Ti (10-11) on InOF (101) / ML-r2SCAN+rVV10 with HSE06 band edges (remark: this method failed a lab check) / n-type Schottky barrier height -0.41 eV
Rb2PbCuO4 (space group Imma, orthorhombic) / ML-HSE06 / predicted bandgap energy 1.87 eV
manganese (Mn) (space group Im-3m, cubic), dilute limit of Ga doping / ML-r²SCAN / E_sol relative to the pure solute element -0.60 eV
niobium nitride (NbN) (space group Fm-3m, cubic), (110) slab / an ML model of the study of adsorption in HSE06+D4 (starting from r2SCAN's structures) / adsorption energy ΔE_H calculated with HSE06+D4 -0.63 eV